Machine-learning estimates, not calculations

ML-HSE06 gives As_O–V_O in monoclinic HfO2 [No. 14] (remark: shallow levels aren't counted) a (3+/+) CTL above the VBM of 1.97 eV.